Machine-learning estimates, not calculations

HfZrO4 (hafnium zirconate) in No. 7, oxygen–oxygen defect pair (O_i–O_Hf), ordered alloy; ML-estimated HSE06 hybrid DFT; binding energy (positive if they attract) (O_Hf(+1) + O_i(0) → O_Hf–O_i(+1)): 1.15 eV
diamond (carbon), hydrogen–copper defect pair (H_i–Cu_i); surrogate HSE06 hybrid DFT; binding energy (positive if they attract) (Cu_i(0) + H_i(-1) → Cu_i–H_i(-1)): 1.16 eV
tetragonal strontium titanium trioxide in No. 140, vacancy–molybdenum defect pair (VO–MoSr); estimated HSE06 hybrid DFT; binding energy (positive if they attract) (Mo_Sr(+2) + v_O(+2) → Mo_Sr–v_O(+4)): 0.09 eV
α-quartz silicon(IV) oxide, copper–calcium defect pair (Cu_i–Ca_Si); ML-estimated HSE06 hybrid DFT (remark: shallow levels aren't counted); transition level above valence band (+2/+1): 0.5 eV